Machine-learning estimates, not calculations

compound & symmetry & system & theory & result \\
\hline
wurtzite gallium nitride & P6$_{3}$mc & Mg$_\text{Ga}$-V$_\text{N}$ associate & estimated hybrid DFT (HSE06) & binding energy (positive if they attract) (Fermi level at the valence band's top) 1.5 eV \\
cubic diamond (carbon) & - & Si$_\text{C}$-F$_\text{i}$ associate & ML-estimated hybrid DFT (HSE06) & binding energy (positive if they attract) (Fermi level at the valence band's top) 0.55 eV \\
sinoite (disilicon dinitride oxide) & - & Ta$_\text{Si}$-Zr$_\text{Si}$ associate & ML-predicted hybrid DFT (HSE06) & binding energy (positive if they attract) (Ta_Si(+1) + Zr_Si(0) → Ta_Si–Zr_Si(+1)) 0.32 eV \\
cubic gallium arsenide & - & Re$_\text{Ga}$-Co$_\text{i}$ associate & ML-predicted hybrid DFT (HSE06) & binding energy (positive if they attract) (Fermi level at mid-gap) 0.32 eV \\
bixbyite indium oxide & Ia$\bar{3}$ & Mo$_\text{In}$-Si$_\text{In}$ associate & ML-estimated hybrid DFT (HSE06) & binding energy (positive if they attract) (between neutral defects) -0.07 eV \\
beta-Ga2O3 & C2/m & Fe on Ga's site next to Mo on Ga's site & surrogate hybrid DFT (HSE06) & binding energy (positive if they attract) (Fe_Ga(0) + Mo_Ga(+2) → Fe_Ga–Mo_Ga(+2)) 0.09 eV \\
alpha-quartz SiO2 & P3221 & vacancy of O next to interstitial Li & ML-estimated hybrid DFT (HSE06) & binding energy (positive if they attract) (between neutral defects) 1.42 eV \\
hafnium oxide & Pca2$_{1}$ & Cd$_\text{Hf}$-N$_\text{O}$ associate & estimated hybrid DFT (HSE06) & binding energy (positive if they attract) (Cd_Hf(0) + N_O(+3) → Cd_Hf–N_O(+3)) 3.26 eV \\
antiferrodistortive strontium titanate & - & Mo$_\text{Sr}$-H$_\text{i}$ associate & ML-estimated hybrid DFT (HSE06) & binding energy (positive if they attract) (Fermi level at the host's own trapped hole's level) 0.31 eV \\
hexagonal boron nitride & - & Fe$_\text{B}$-N$_\text{B}$ associate & surrogate hybrid DFT (HSE06) & binding energy (positive if they attract) (between neutral defects) 1.22 eV \\
zinc-blende ZnTe & - & C$_\text{i}$-F$_\text{i}$ associate & estimated hybrid DFT (HSE06) & binding energy (positive if they attract) (C_i(+2) + F_i(-1) → C_i–F_i(+1)) 1.37 eV \\
α-Al2O3 & R-3c & La on Al's site next to O on Al's site & ML-predicted hybrid DFT (HSE06) & binding energy (positive if they attract) (La_Al(0) + O_Al(-2) → La_Al–O_Al(-2)) 1.52 eV \\
zinc-blende InP & F-43m & Ge on In's site next to Si on P's site & ML-estimated hybrid DFT (HSE06) & binding energy (positive if they attract) (Ge_In(+1) + Si_P(-1) → Ge_In–Si_P(0)) 0.7 eV \\
monoclinic zirconia & - & Na$_\text{Zr}$-Ti$_\text{Zr}$ associate & ML-predicted hybrid DFT (HSE06) & binding energy (positive if they attract) (Fermi level at the host's own trapped hole's level) 0.13 eV \\
wurtzite beryllium oxide & P6$_{3}$mc & P$_\text{Be}$-V$_\text{Be}$ associate & surrogate hybrid DFT (HSE06) & binding energy (positive if they attract) (between neutral defects) 8.57 eV \\
beta-Si3N4 & P63/m & Fe on Si's site next to interstitial Mn & ML-estimated hybrid DFT (HSE06) & binding energy (positive if they attract) (Fe_Si(-2) + Mn_i(0) → Fe_Si–Mn_i(-2)) 1.02 eV \\